Estimated by a model fitted to DFT

{"compound": "NbSe₂ (0001) (P6₃/mmc)/Ni₂Si (001) (Pnma) interface", "method": "ML-r²SCAN+rVV10", "ideal work of separation [J/m²]": 1.38}
{"compound": "Na (110) (Im3̄m)/Al₂O₃ (0001) (R3̄c) interface", "method": "ML-r²SCAN+rVV10", "remark": "this method failed a lab check: work of separation", "ideal work of separation [J/m²]": 1.34}
{"compound": "Fd-3m Ti2C(110) on Pm-3m FeCo(110)", "method": "ML-r²SCAN+rVV10", "ideal work of separation [J/m²]": 3.5}
{"compound": "Ce(001) on Sr-ended SrHfO3(010) (orthorhombic perovskite structure)", "method": "ML-r²SCAN+rVV10", "remark": "this method failed a lab check: a work of adhesion's change between two substrates", "ideal work of separation [J/m²]": 1.28}
{"compound": "CdTe (100) (F4̄3m)/AlF₃ (101̄4) (R3̄c) interface", "method": "ML-r²SCAN+rVV10", "ideal work of separation [J/m²]": 0.45}
{"compound": "PrH₂ (111) (Fm3̄m)/CuScS₂ (112̄0) (P3m1) interface", "method": "ML-r²SCAN+rVV10", "remark": "this method failed a lab check: work of separation", "ideal work of separation [J/m²]": 1.21}
{"compound": "Co₂Al₉ (011) (P2₁/c)/NbSe₂ (0001) (P6₃/mmc) interface", "method": "ML-r²SCAN+rVV10", "ideal work of separation [J/m²]": 1.49}
{"compound": "Fm-3m CaO(100) on Immm Rb2PtS2(013)", "method": "ML-r²SCAN+rVV10", "ideal work of separation [J/m²]": 0.59}
{"compound": "Fd-3m LiGa(110) on R-3m RbHoSe2(10-14)", "method": "ML-r²SCAN+rVV10", "remark": "this method failed a lab check: work of separation", "ideal work of separation [J/m²]": 0.71}
{"compound": "Ta₂Si (112) (I4/mcm)/Au (111) (Fm3̄m) interface", "method": "ML-r²SCAN+rVV10", "ideal work of separation [J/m²]": 3.27}
{"compound": "TiSe (101̄0) (P6₃/mmc)/VP (101̄0) (P6₃/mmc) interface", "method": "ML-r²SCAN+rVV10", "ideal work of separation [J/m²]": 1.55}
{"compound": "Li (110) (Im3̄m)/NbIr₃ (100) (Pm3̄m) interface", "method": "ML-r²SCAN+rVV10", "ideal work of separation [J/m²]": 3.52}
{"compound": "Pd₃Sn (111) (Pm3̄m)/Os (0001) (P6₃/mmc) interface", "method": "ML-r²SCAN+rVV10", "ideal work of separation [J/m²]": 3.98}
{"compound": "Nb₃Si₂ (100) (P4/mbm)/TiSi (001) (Pnma) interface", "method": "ML-r²SCAN+rVV10", "ideal work of separation [J/m²]": 5.21}
{"compound": "Fe (100) (Im3̄m)/Ca₄Sb₂O (001) (I4/mmm) interface", "method": "ML-r²SCAN+rVV10", "remark": "this method failed a lab check: work of separation", "ideal work of separation [J/m²]": 1.12}
{"compound": "Cu₃Au (111) (Pm3̄m)/CsH (100) (Fm3̄m) interface", "method": "ML-r²SCAN+rVV10", "remark": "this method failed a lab check: work of separation", "ideal work of separation [J/m²]": 0.87}